Machine-learning estimates, not calculations

ML-predicted r²SCAN+rVV10 run on I-43d Y2C3(100) on Fm-3m NdS(100) finished: work of separation (WoS) = 1.29 J m-2
ML-predicted r²SCAN+rVV10 run on rhombohedral Ba3P2O8(0001) covered by tetragonal TiSb2(110) (remark: this method failed a lab check: work of separation) finished: work of separation (WoS) = 0.46 J m-2